KSnH in P21/m; ML-r²SCAN+rVV10; hole mass 0.58 m_e
Fr2KMoCl6 in P4/nbm; ML-r²SCAN+U+rVV10; hole mass 6.6 m_e
Mg2HgZnSe4 in I-42m; ML-r2SCAN; hole mass 0.95 m_e
Zr3Pt3P4 in I-43d; ML-r2SCAN; hole mass 1.56 m_e
BaCaV2O7 in Pnma; ML-r2SCAN; hole mass 6.3 m_e
C12H17ClN3O6 in Fdd2; ML-r²SCAN+U; hole mass 14.5 m_e
lutetium carbodiimide in R-3c; ML-r2SCAN; hole mass 2.36 m_e
ZnBeTe2 in Pna21; ML-r2SCAN; hole mass 0.54 m_e
Cs6SrCl8 in R-3; ML-r²SCAN+rVV10; hole mass 12.8 m_e
H3C9N7F5 in R-3; ML-r²SCAN+rVV10; hole mass 9.8 m_e
Ba12PbSi3S20 in Pm; ML-r²SCAN+rVV10; hole mass 3.8 m_e
SrSiB2O6 in P1; ML-r2SCAN; hole mass 5.7 m_e
KAg2Ge3As7S21 in Cc; ML-r2SCAN; hole mass 4.2 m_e
Sr2CO4 in Pmn21; ML-r2SCAN; hole mass 5.7 m_e
Sr2Cr3Ge4Sb3S15 in C2; ML-r²SCAN+rVV10; hole mass 3.3 m_e
TiNb3O6 in P6322; ML-r²SCAN+U; hole mass 1.34 m_e
ordered Sb2Te0.75S2.25 in P-1; ML-r²SCAN+rVV10; hole mass 0.78 m_e
K3WO(SH)S3 in Pmn21; ML-r²SCAN+rVV10; hole mass 5.1 m_e
CdB2Te3S in P1; ML-r²SCAN+rVV10; hole mass 0.55 m_e
Zn3Mn3(AsS4)4 in P21/c; ML-r²SCAN+U; hole mass 5.0 m_e
TcIrSi3 in P-4c2; ML-r2SCAN; hole mass 0.50 m_e
BaTiCo2Sn2O8 in Cm; ML-r²SCAN+U; hole mass 2.58 m_e
ErCu7O12 in Immm; ML-r2SCAN; hole mass 1.95 m_e
CaAgLaS3 in P21/m; ML-r2SCAN; hole mass 1.14 m_e